* Cs3InI4 (R-3m, rhombohedral), (01-18)-oriented surface: ML-DFT (r2SCAN) valence band maximum below the vacuum level 4.82 eV
* amorphous Ge0.09Si0.08S0.83: ML-r2SCAN with HSE06's shift (remark: a learned potential made the glass; this method failed a lab check) estimated band gap energy by the Tauc method 2.45 eV
* Sr2LaNbO6 (C2/m, monoclinic), neutral oxygen vacancy defect, O-rich growth conditions: ML-DFT (r2SCAN) E_form 6.53 eV
* P42/mnm MgTa2O6(100) on Fm-3m MgO(100): ML-r2SCAN+rVV10 with HSE06 band edges VBO (MgTa2O6 relative to MgO) -0.52 eV
* ordered In1.75Ga0.25O3 (C2/c, monoclinic), substitutional magnesium impurity at the indium site: ML-r2SCAN with HSE06 band edges (remark: further charges may be stable) acceptor ionization energy (0/-) 0.91 eV
* MnIF (P21/m, monoclinic): ML-r2SCAN+rVV10 effective mass of a hole (m*h) 1.07 m_0
* amorphous AlSiOxNy (Al:Si = 54:46, O:N = 88:12): ML-r2SCAN+rVV10 (remark: a learned potential made the glass) E_form -2.81 eV per atom
* 1L-SnS contacted by Ti (10-11): ML-r2SCAN+rVV10 unrelaxed work of separation W_sep 4.85 J/m^2
* MgSiAg2S2O2 (P-1, triclinic), (10-2)-oriented surface: ML-DFT (r2SCAN) valence band maximum below the vacuum level 5.64 eV
* interface of β-Al0.75In0.5Ga0.75O3 with β-(Al0.375Ga0.625)2O3, strained to β-Al1.25In0.25Ga0.5O3 (010): an ML model of a dielectric-dependent hybrid with spin–orbit coupling (remark: this method failed a lab check) VBO (β-Al0.75In0.5Ga0.75O3 relative to β-Al0.75Ga1.25O3) 0.06 eV
* CsCoPo2 (C2/c, monoclinic): ML-r2SCAN+rVV10 CBM effective mass 1.35 m_0
* Rb3Ga2Cu2Cl3F16 (P212121, orthorhombic): ML-DFT (r2SCAN) estimated Eg 0.94 eV
* Sn (100)/HfC (001) interface: ML-r2SCAN+rVV10 (remark: this method failed a lab check) reversible work per unit area to separate the interface into two free surfaces 1.41 J/m^2
* K2ZnSi2O6 (C2/c, monoclinic), (010)-oriented surface: ML-DFT (r2SCAN) valence band maximum below the vacuum level 4.72 eV
* CoPd2ZrO6 (P-1): ML-DFT (r2SCAN) estimated Eg 0.00 eV
* Al2SiO5 (C2/c), (22-1) surface: ML-DFT (r2SCAN) surface energy γ 1.65 J/m^2
* MnPaSi2O8 (I-4m2, tetragonal): ML-hybrid DFT (HSE06) effective mass of a hole (m*h) 2.18 m_0
* Pd4Cu5Zn (R3m): ML-DFT (r2SCAN) enthalpy of formation -0.18 eV per atom
* Pb (110) [Fm-3m]/AgAlSe2 (101) [I-42d]: ML-r2SCAN+rVV10 with HSE06 band edges (remark: this method failed a lab check) n-type barrier height 0.95 eV
* C11H14N2OS (P-1): ML-hybrid DFT (HSE06) estimated Eg 3.95 eV
* amorphous Nb0.88Bi0.12O2.38: ML-DFT (r2SCAN) (remark: a learned potential made the glass) static k value 25.3
* crystalline HfTl on amorphous ZrO2: ML-DFT (r2SCAN) (remark: a learned potential made the glass; this method failed a lab check) effective metal work function 3.62 eV
* CaCd2As2 (10-11) [P-3m1]/LaTaO4 (100) [P21/c] interface, lattice match 3: ML-r2SCAN+rVV10 with HSE06 band edges VBO (CaCd2As2 relative to LaTaO4) 3.83 eV
* BaSi2GeOs (I4mm): ML-DFT (r2SCAN) room-temperature resistivity 36.7 uOhm cm
* Pb3Tl/a-SiO2: ML-DFT (r2SCAN) (remark: a learned potential made the glass) unrelaxed work of separation 0.05 J/m^2
* C22H34O4 (P-1, triclinic): ML-DFT (r2SCAN) (remark: without LO-TO splitting) top zone-centre optical mode 3175 cm-1
* Sr12NbTeP8 (Fm-3m): ML-r2SCAN+rVV10 estimated Eg 0.00 eV
* amorphous Ge0.26Sb0.32P0.18Te0.24: ML-DFT (r2SCAN) (remark: a learned potential made the glass) static k value 37.1
* ordered Cs0.25Rb0.5K0.25Cl (P2/m, monoclinic): ML-hybrid DFT (HSE06) estimated Eg 6.22 eV
* TaN (100) [Fm-3m] deposited on TeO2 (101) [P41212]: ML-r2SCAN+rVV10 (remark: this method failed a lab check) work per unit area to separate the interface into two free surfaces 2.18 J/m^2
* In2Ti2SnGe2O13 (P312, trigonal), (11-20)-oriented surface: ML-DFT (r2SCAN) surface energy γ 1.31 J/m^2
* LiSrIn2Br5 (Cmc21, orthorhombic), (110)-oriented surface: an ML model of the study of adsorption in HSE06+D4 (starting from r2SCAN+rVV10's structures) ΔE_ads(CO) at the HSE06-D4 level -0.25 eV